{"formula": "tetragonal C4H16Cl2N8NiSe4", "sg": "I4", "xc": "ML-r2SCAN+rVV10", "estimated band gap [eV]": 1.70}
{"formula": "I4/mmm In(110)/R3m BaTiO3(11-20), coincidence cell 2", "xc": "ML-r2SCAN+rVV10", "remark": "this method failed a lab check", "work of separation [J m⁻²]": 0.68}
{"formula": "triclinic Cr2GeLi2MnO11", "sg": "P1", "case": "(010) facet", "xc": "ML-r2SCAN", "ionisation energy [eV]": 7.54}
{"formula": "monoclinic C2O4Zn", "sg": "P21/c", "case": "chlorine at the oxygen position", "xc": "ML-DD-RSH-CAM", "remark": "further charges may be stable", "(+/0) defect level above the top of the valence band [eV]": 4.77}
{"formula": "ZrRu2 deposited on InAlAs2(001)", "xc": "ML-r2SCAN with HSE06 band edges", "remark": "this method failed a lab check", "ΦBn [eV]": 0.49}
{"formula": "orthorhombic BiMg2O6P", "sg": "Cmcm", "xc": "ML-GW (G0W0 from r2SCAN)", "estimated band gap [eV]": 6.12}
{"formula": "interface of In0.8125Al0.1875As0.3125P0.6875 with Al0.8125Ga0.1875As0.75Sb0.25 grown on AlP(001)", "xc": "ML-HSE06 + SOC", "remark": "this method failed a lab check", "conduction-band edge of Al0.8125Ga0.1875As0.75Sb0.25 above that of In0.8125Al0.1875As0.3125P0.6875 [eV]": -0.04}
{"formula": "Ni2PH2F3", "sg": "Pmmn", "case": "(001) surface", "xc": "ML-r2SCAN", "ionisation energy [eV]": 5.17}
{"formula": "triclinic C12H15N2O4Re", "sg": "P-1", "case": "(114) facet", "xc": "ML-r2SCAN+rVV10", "ionisation energy [eV]": 5.47}
{"formula": "RbSc4Zn4H3Se12", "sg": "P422", "case": "at 300 K", "xc": "ML-r2SCAN+rVV10", "phonon thermal conductivity of the isotopically pure crystal [W m⁻¹ K⁻¹]": 1.21}
{"formula": "orthorhombic Cd2HgK2Te4", "sg": "Ibam", "case": "(001) facet", "xc": "ML-r2SCAN+rVV10", "γ_surf [J m⁻²]": 0.29}
{"formula": "Ti5Ge3 deposited on Si(110)", "xc": "ML-r2SCAN", "interface energy E_int [J m⁻²]": 0.45}